Estimates for ideal, clean interfaces

| Formula | Method | Remark | W_sep [J/m²] |
|---|---|---|---|
| ThNi2(10-11) on Ni3Sn4(001) | ML-predicted r2SCAN+rVV10 | - | 2.53 |
| C2/m Ga2O3(100) on Fd-3m Ge(110) | ML-predicted r2SCAN+rVV10 | - | 0.37 |
| R3m GeTe(11-20) on P212121 BaSiO3(001) | ML-predicted r2SCAN+rVV10 | - | 0.45 |
| ZrSe2(0001) on CuInS2(101) | ML-predicted r2SCAN+rVV10 | - | 0.25 |
| Nb2Se3(10-1) on Nb3B4(001) | ML-predicted r2SCAN+rVV10 | - | 2.19 |
| ScB12(110) on cubic CdS(110) | ML-predicted r2SCAN+rVV10 | this method failed a lab check: work of separation | 1.6 |
| R-3m Bi2Te2Se(0001) on R3m KBrO3(11-20) | ML-predicted r2SCAN+rVV10 | - | 0.22 |
| R-3m Sr2NI(0001) on R-3m MgAl2Se4(0001) | ML-predicted r2SCAN+rVV10 | - | 0.14 |
| CoGe2(201) on Bi2Te3(0001) | ML-predicted r2SCAN+rVV10 | this method failed a lab check: work of separation | 0.65 |
| I41md NbP(001) on P21/c HfO2(11-1) | ML-predicted r2SCAN+rVV10 | this method failed a lab check: work of separation | 2.31 |
| LaMg(100) on CaCN2(01-12) | ML-predicted r2SCAN+rVV10 | this method failed a lab check: work of separation | 0.69 |
| Cr3C(011) on TiGa3(001) | ML-predicted r2SCAN+rVV10 | - | 4.42 |